Machine-learning estimates, not calculations

ML-r²SCAN+rVV10 run on TaN(10-10) (P-6m2) on trigonal BaSb2O6(11-20) (remark: this method failed a lab check: work of separation) finished: work of separation per unit area = 1.79 J/m2
ML-r²SCAN+rVV10 run on trigonal MgI2(0001) on zinc-blende BN(100) finished: work of separation per unit area = 0.22 J/m2